ML estimates for materials that may not exist (not calculations):

With ML-DFT (r2SCAN), we obtain for BeCN2 [Pmma, #51] a bulk modulus of 164 GPa.